Machine-learning estimates, not calculations

Task: estimate the ML-estimated HSE06 result for Ge_Be with a neighbouring V_Be in the -2 charge state in BeO (P63mc) (wurtzite).
Answer: activation energy for migration 2.44 eV

Q: What does ML-predicted HSE06 give for migration of interstitial scandium in SiC (F-43m) (3C, charge +3)?
A: The hopping barrier for long-range diffusion is 2.87 eV.

Q: What does estimated r2SCAN give for Ti in interstitial configuration, q = 0 in Si2N2O (Cmc21) (orthorhombic)?
A: The migration energy is 0.72 eV.

Task: estimate the estimated r2SCAN result for the -1 state of the La_Zn-V_Zn pair in ZnS (zinc-blende).
Answer: migration energy 1.82 eV